Rough figures, taken from calculations and perturbed at random

compound & symmetry & case & method & E_B (neutral) [eV] \\
\hline
monoclinic HfO2 & P21/c & 1NN complex of the F_O substitutional defect with Si occupying one Hf site & approximate HSE06 & 1.41 \\